crystal; space group; system; functional; remark; result
Cd in Ti at 550 K; -; -; ML-r²SCAN; -; free energy of segregation to grain boundaries -0.26 eV
rhombohedral gallium tribromide(01-12) surface; R-3c; -; ML-r²SCAN; -; surface energy 0.03 J/m²
Fm-3m Pt(100)/I4/mmm K2HgO2(101); -; -; ML-r²SCAN+rVV10 with HSE06 band edges; this method failed a lab check; electron barrier 1.21 eV
single-layer BiOCl/CoSi2(110); -; -; ML-r²SCAN+rVV10; -; unrelaxed work of separation 0.27 J/m²
rhombohedral Na4NdCe3S8; R-3m; -; ML-r²SCAN; 4f levels left out; estimated band gap 0.70 eV
non-crystalline Zr0.6Mg0.3La0.1O0.66N0.66; -; -; ML-r²SCAN+rVV10; a learned potential made the glass; density 5.03 g/cm³
P-3m1 Rb2PtC2(10-10)/R-3m Bi2Te3(0001) interface; -; -; ML-r²SCAN+rVV10 with HSE06 band edges; -; valence offset (film less substrate) 1.24 eV
tetragonal LiIn5S8; P-42m; -; ML-r²SCAN and r²SCAN+rVV10; -; static dielectric constant 9.4
junction between Al0.0625Ga0.9375Sb and In0.5Al0.5As0.5Sb0.5 on a (110) Zn0.9375Mg0.0625Te substrate; -; -; ML-HSE06 + spin-orbit coupling; this method failed a lab check; electron barrier from the first layer into the second -0.12 eV
tetragonal TiNb3C4; I4/mmm; -; ML-r²SCAN; -; shear modulus 217 GPa
LaI2Cl; Cmc21; (010) surface; ML-r²SCAN+rVV10; -; ionization energy 6.66 eV
orthorhombic CaSb2O4; Cmcm; -; ML-r²SCAN; -; bulk modulus 65 GPa